| compound | functional | remark | result |
|---|---|---|---|
| In0.4375Ga0.5625As0.3125P0.6875/GaAs0.875P0.125 on GaAs(001) | ML-HSE06 + SOC | this method failed a lab check | valence band offset of In0.4375Ga0.5625As0.3125P0.6875 with respect to GaAs0.875P0.125 -0.21 eV |
| interface of HgZnS (50% Hg) with AlP on InP(001) | ML-HSE06 + SOC | this method failed a lab check | valence band offset of Hg0.5Zn0.5S with respect to AlP -0.26 eV |
| interface of InGaSb (31.25% In) with InP on InP(001) | ML-HSE06 + SOC | this method failed a lab check | valence band offset of In0.3125Ga0.6875Sb with respect to InP 1.40 eV |
| interface of ZnTe with Al0.625Ga0.375P0.0625Sb0.9375 on ZnSe(001) | ML-HSE06 + SOC | this method failed a lab check | valence band offset of ZnTe with respect to Al0.625Ga0.375P0.0625Sb0.9375 -0.54 eV |
| interface of In0.625Ga0.375As0.875P0.125 with InGaAs (50% In) on MgSe(001) | ML-HSE06 + SOC | this method failed a lab check | valence band offset of In0.625Ga0.375As0.875P0.125 with respect to In0.5Ga0.5As -0.03 eV |
| interface of AlInSb (87.5% Al) with GaAs on InP(001) | ML-HSE06 + SOC | this method failed a lab check | valence band offset of Al0.875In0.125Sb with respect to GaAs 0.35 eV |
| interface of AlAsSb (25% Sb) with InGaAs (62.5% In) on InAs(110) | ML-HSE06 + SOC | this method failed a lab check | valence band offset of AlAs0.75Sb0.25 with respect to In0.625Ga0.375As -0.13 eV |
| interface of InAlAs (37.5% In) with GaAs on InP(110) | ML-HSE06 + SOC | this method failed a lab check | valence band offset of In0.375Al0.625As with respect to GaAs -0.43 eV |
| interface of AlGaSb (12.5% Al) with In0.25Al0.4375Ga0.3125Sb on In0.9375Ga0.0625As(001) | ML-HSE06 + SOC | this method failed a lab check | valence band offset of Al0.125Ga0.875Sb with respect to In0.25Al0.4375Ga0.3125Sb 0.04 eV |
| interface of InAsP (12.5% P) with InP on InP(001) | ML-HSE06 + SOC | this method failed a lab check | valence band offset of InAs0.875P0.125 with respect to InP 0.53 eV |
| Si/Si0.75Ge0.25 on Sn(001) | ML-HSE06 + SOC | this method failed a lab check | valence band offset of Si with respect to Si0.75Ge0.25 -0.09 eV |
| interface of ZnMgS (18.75% Zn) with InAlP (6.25% In) on Al0.8125Ga0.1875P(001) | ML-HSE06 + SOC | this method failed a lab check | valence band offset of Zn0.1875Mg0.8125S with respect to In0.0625Al0.9375P -1.48 eV |
| In0.375Al0.375Ga0.25As/In0.0625Ga0.9375As on GaSb(001) | ML-HSE06 + SOC | this method failed a lab check | valence band offset of In0.375Al0.375Ga0.25As with respect to In0.0625Ga0.9375As -0.30 eV |
| AlN/Zn0.1875Mg0.8125Se on InP(001) | ML-HSE06 + SOC | this method failed a lab check | valence band offset of AlN with respect to Zn0.1875Mg0.8125Se 0.03 eV |
| interface of Al0.25Ga0.75As0.8125Sb0.1875 with Al0.75Ga0.25As0.75Sb0.25 on In0.25Ga0.75As(001) | ML-HSE06 + SOC | this method failed a lab check | valence band offset of Al0.25Ga0.75As0.8125Sb0.1875 with respect to Al0.75Ga0.25As0.75Sb0.25 0.17 eV |
| In0.5625Ga0.4375As0.5Sb0.5/In0.3125Al0.6875As0.125Sb0.875 on GaSb(001) | ML-HSE06 + SOC | this method failed a lab check | valence band offset of In0.5625Ga0.4375As0.5Sb0.5 with respect to In0.3125Al0.6875As0.125Sb0.875 0.02 eV |
| interface of In0.1875Ga0.8125As0.6875Sb0.3125 with Al0.625Ga0.375As0.125Sb0.875 on In0.375Al0.625As(001) | ML-HSE06 + SOC | this method failed a lab check | valence band offset of In0.1875Ga0.8125As0.6875Sb0.3125 with respect to Al0.625Ga0.375As0.125Sb0.875 -0.21 eV |
| interface of ZnCdSe (81.25% Zn) with GaAs on GaAs(001) | ML-HSE06 + SOC | this method failed a lab check | valence band offset of Zn0.8125Cd0.1875Se with respect to GaAs -0.82 eV |
| interface of InGaSb (62.5% In) with In0.25Al0.375Ga0.375As on Ge(110) | ML-HSE06 + SOC | this method failed a lab check | valence band offset of In0.625Ga0.375Sb with respect to In0.25Al0.375Ga0.375As 1.49 eV |
| interface of In0.375Ga0.625As0.3125P0.6875 with In0.1875Ga0.8125As0.75P0.25 on GaAs(001) | ML-HSE06 + SOC | this method failed a lab check | valence band offset of In0.375Ga0.625As0.3125P0.6875 with respect to In0.1875Ga0.8125As0.75P0.25 -0.21 eV |
| interface of InAsSb (25% Sb) with GaAsSb (93.75% Sb) on InAs(001) | ML-HSE06 + SOC | this method failed a lab check | valence band offset of InAs0.75Sb0.25 with respect to GaAs0.0625Sb0.9375 -0.27 eV |
| GaAs0.75Sb0.25/In0.0625Al0.9375As on GaAs(001) | ML-HSE06 + SOC | this method failed a lab check | valence band offset of GaAs0.75Sb0.25 with respect to In0.0625Al0.9375As 0.91 eV |
| interface of AlGaP (75% Al) with InAlP (37.5% In) on Si0.75Ge0.25(001) | ML-HSE06 + SOC | this method failed a lab check | valence band offset of Al0.75Ga0.25P with respect to In0.375Al0.625P -0.14 eV |
| interface of In0.125Al0.1875Ga0.6875N with InGaN (12.5% In) on GaN(10−10) | ML-HSE06 + SOC | this method failed a lab check | valence band offset of In0.125Al0.1875Ga0.6875N with respect to In0.125Ga0.875N -0.14 eV |
| InSb/MgTe on GaSb(110) | ML-HSE06 + SOC | this method failed a lab check | valence band offset of InSb with respect to MgTe 1.71 eV |
| interface of ZnCdTe (62.5% Zn) with AlAsSb (75% Sb) on In0.375Al0.625As(001) | ML-HSE06 + SOC | this method failed a lab check | valence band offset of Zn0.625Cd0.375Te with respect to AlAs0.25Sb0.75 -0.12 eV |
| In0.5625Al0.4375As/In0.875Al0.125As0.5P0.5 on GaSb(001) | ML-HSE06 + SOC | this method failed a lab check | valence band offset of In0.5625Al0.4375As with respect to In0.875Al0.125As0.5P0.5 0.04 eV |
| interface of In0.4375Al0.0625Ga0.5As with AlAsP (31.25% P) on GaAs(001) | ML-HSE06 + SOC | this method failed a lab check | valence band offset of In0.4375Al0.0625Ga0.5As with respect to AlAs0.6875P0.3125 0.80 eV |
| interface of ZnMgSe (75% Zn) with In0.25Al0.75As0.875Sb0.125 on Ge(110) | ML-HSE06 + SOC | this method failed a lab check | valence band offset of Zn0.75Mg0.25Se with respect to In0.25Al0.75As0.875Sb0.125 -1.21 eV |
| interface of In0.625Al0.0625Ga0.3125P with Ge on AlAs(001) | ML-HSE06 + SOC | this method failed a lab check | valence band offset of In0.625Al0.0625Ga0.3125P with respect to Ge -0.99 eV |
| interface of CdZnO (25% Cd) with Mg0.25Cd0.0625Zn0.6875O on Cd0.25Zn0.75O(0001) | ML-HSE06 + SOC | this method failed a lab check | valence band offset of Cd0.25Zn0.75O with respect to Mg0.25Cd0.0625Zn0.6875O 0.27 eV |
| interface of ZnO with InAlN (25% In) on Mg0.3125Zn0.6875O(10−10) | ML-HSE06 + SOC | this method failed a lab check | valence band offset of ZnO with respect to In0.25Al0.75N 0.25 eV |